# Neural-network predictions for materials that may not exist (not first-principles results)

| Compound | Method | Remark | Formation energy per atom [eV per atom] |
|---|---|---|---|
| melt-quenched amorphous Co0.83Zr0.08B0.09 | ML-r²SCAN | a learned potential made the glass | 0.02 |